Estimates only: a machine-learned model predicted what each named method would give, and no value below is a calculation or measurement. Some random noise has been added.

Result for the W(110)/WC-ended W2C(110) interface with 5.6 atoms/nm² of C (remark: not checked against measurements), ML-predicted r2SCAN level, relaxed work of separation: 4.0 J/m^2.
In the ML-predicted r2SCAN+rVV10 description of the Cu(001)-on-CoSi(110) interface carrying 5.5e14 atoms/cm² of N (remark: this method has passed no lab check, and failed one on pairs that react), the relaxed work of separation (cost per unit area of detaching the film, with the impurity on the more favourable face) is about 2.6 J/m^2.
For reference, the ML-predicted r2SCAN interfacial work of separation (both surfaces relaxed, impurity retained by the one that binds it more strongly) for the Pt(001)/IrO2(100) interface with C at 0.36 monolayer coverage (remark: not checked against measurements) is 1.6 J/m^2.
The ML-predicted r2SCAN+rVV10 prediction for the film-substrate work of separation (including relaxation, with the impurity remaining on the surface where it is more stable) of Sb(0001) bonded to S-ended Ti2SC(0001) with B impurities at 7.5e14 cm⁻² in between (remark: this method has passed no lab check, and failed one on pairs that react) is 0.43 J/m^2.
Note on the NiAl(110)/WSi2(001) stack with 6.1 atoms of N per square nanometre between the layers (remark: this method has passed no lab check, and failed one on pairs that react): separation energy per unit area (after relaxation, impurity kept on the side that minimizes the energy) with ML-predicted r2SCAN+rVV10 is about 2.67 J/m^2.
With the ML-predicted r2SCAN functional, the work of adhesion (energy per area to part the interface into relaxed surfaces, leaving the impurity where the energy is lower) for an overlayer of Sb(0001) on Zr-ended ZrB2(0001) with H at an areal density of 6.7 nm^-2 at the buried interface (remark: not checked against measurements) works out to 1.2 J/m^2.
Within ML-predicted r2SCAN, the relaxed work of adhesion for Al3Sc(111)/TiSi(001) with H at 7.8 atoms per nm² between film and substrate (remark: not checked against measurements) comes to 1.5 J/m^2.
Turning to the Ru(0001)/quartz-structured GeO2(0001) boundary decorated with 10.7 atoms/nm² of C (remark: this method failed a lab check: a work of adhesion's change between two substrates), the ML-predicted r2SCAN+rVV10 relaxed separation work amounts to 1.29 J/m^2.
The entry for Ta-ended Ta2N(0001) covered first with 0.58 ML of O and then with Sn(100) (remark: not checked against measurements) records the ML-predicted r2SCAN work of separation as 0.8 J/m^2.
This section concerns V-ended VB2(0001) covered first with H at a coverage of 0.62 ML and then with CoAl(110) (remark: not checked against measurements), whose work of adhesion (energy per area to part the interface into relaxed surfaces, leaving the impurity where the energy is lower) in ML-predicted r2SCAN is 2.46 J/m^2.
Our ML-predicted r2SCAN estimate of the relaxed work of separation (impurity left on the energetically preferred surface) for the Tl(0001)/MoSi2(101) junction incorporating O at an areal density of 5.3 nm^-2 (remark: not checked against measurements) is about 0.82 J/m^2.
The ML-predicted r2SCAN data give the relaxed work of separation for Cu(111) deposited over H at a coverage of 0.28 ML on SrF2(110) (remark: not checked against measurements) as 0.43 J/m^2.
